Approximate values: calculated results with some random noise added.

Applied to vacancy-mediated magnesium diffusion on the zirconium sublattice in ZrO2 (zirconium dioxide) (P21/c, monoclinic, q=-6) (remark: The guest and the vacancy have formal charges of one sign, so they may repel, and be kept together only by the definition), approximate r2SCAN gives the top of the highest hop in which the guest moves as about 1.37 eV.
Based on approximate r2SCAN, the top of the highest hop in which the guest moves for vacancy-mediated phosphorus diffusion on the silicon sublattice in SiC (silicon carbide) (F-43m, 3C, q=0, unpaired electrons: 1) is estimated at about 4.57 eV.
For reference, the approximate HSE06 top of the highest hop in which the guest moves for vacancy-mediated scandium diffusion on the magnesium sublattice in MgO (magnesium oxide) (Fm-3m, rock-salt, q=-1) is about 3.04 eV.
The approximate r2SCAN functional places the top of the highest hop in which the guest moves for Li migration by the vacancy mechanism in CdTe (F-43m, zinc-blende, on Cd's site, paired with a vacancy of Cd, charge -3) (remark: The guest and the vacancy have formal charges of one sign, so they may repel, and be kept together only by the definition) at about 0.61 eV.
Going by approximate HSE06, the top of the highest hop in which the guest moves for vacancy-mediated beryllium diffusion on the magnesium sublattice in MgO (magnesium oxide) (Fm-3m, rock-salt, q=-2) should be about 0.3 eV.
Approximate r2SCAN predicts the top of the highest hop in which the guest moves for Pd migration by the vacancy mechanism in TiC (Fm-3m, rock-salt, on Ti's site, paired with a vacancy of Ti) (remark: The search reached its limit of time before it had tried every likely hop, so a lower path is likelier than usual; The C atoms round a vacancy of Ti can bond to each other in many ways, of which a search meets only some) to be 4.24 eV.
For vacancy-mediated iron diffusion on the lanthanum sublattice in La2O3 (lanthana) (P-3m1, hexagonal, q=-3, unpaired electrons: 5), we find the approximate r2SCAN top of the highest hop in which the guest moves to be about 2.04 eV.
The approximate r2SCAN functional places the top of the highest hop in which the guest moves for vacancy-mediated gallium diffusion on the beryllium sublattice in BeO (beryllium oxide) (P63mc, wurtzite, q=-1) at about 0.6 eV.
The approximate HSE06 result for the top of the highest hop in which the guest moves of vacancy-mediated carbon diffusion on the nitrogen sublattice in BN (boron nitride) (P63/mmc, hexagonal, q=0) is about 5.3 eV.
Applied to vacancy-mediated zirconium diffusion on the indium sublattice in InP (indium phosphide) (F-43m, zinc-blende, q=-2), approximate HSE06 gives the top of the highest hop in which the guest moves as about 0.47 eV.
The table lists the approximate r2SCAN top of the highest hop in which the guest moves for vacancy-mediated silicon diffusion on the gallium sublattice in GaN (gallium nitride) (P63mc, wurtzite, q=-2) as about 4.01 eV.
The value we adopt for the approximate r2SCAN top of the highest hop in which the guest moves of vacancy-mediated platinum diffusion on the zirconium sublattice in ZrN (zirconium nitride) (Fm-3m, rock-salt) is 3.25 eV.
For vacancy-mediated sulfur diffusion on the nitrogen sublattice in TiN (titanium nitride) (Fm-3m, rock-salt), the top of the highest hop in which the guest moves at the approximate r2SCAN level of theory is 4.09 eV.
Density functional theory with approximate r2SCAN puts the top of the highest hop in which the guest moves for vacancy-mediated ruthenium diffusion on the nickel sublattice in NiSi (nickel monosilicide) (Pnma, orthorhombic) at 2.55 eV.
Our approximate r2SCAN estimate of the top of the highest hop in which the guest moves for vacancy-mediated silver diffusion on the titanium sublattice in TiN (titanium nitride) (Fm-3m, rock-salt) is about 1.1 eV.
The approximate HSE06 top of the highest hop in which the guest moves for Ge migration by the vacancy mechanism in SiC (F-43m, 3C, on Si's site, paired with a vacancy of Si, charge -1, unpaired electrons: 3) (remark: If the spin changes on the way, to 1 unpaired electrons, the barrier in r2SCAN could be as low as 3.52 eV; If the spin changes on the way, to 1 unpaired electrons, the barrier in HSE06 could be as low as 3.47 eV) is 3.4 eV.
Approximate r2SCAN puts the top of the highest hop in which the guest moves for Sr migration by the vacancy mechanism in ZrO2 (P21/c, monoclinic, on Zr's site, paired with a vacancy of Zr, charge -6) (remark: The guest and the vacancy have formal charges of one sign, so they may repel, and be kept together only by the definition) at about 2.44 eV.
For vacancy-mediated calcium diffusion on the zinc sublattice in ZnTe (zinc telluride) (F-43m, zinc-blende, q=-2), the top of the highest hop in which the guest moves expected from approximate r2SCAN is about 0.2 eV.
